Estimated by a model fitted to DFT

We ran ML-r²SCAN+rVV10 on the Y-terminated YB2(11−21)/V(110) interface (remark: this method has passed no lab check, and failed one on pairs that react) and found that its work of separation is 2.6 J/m².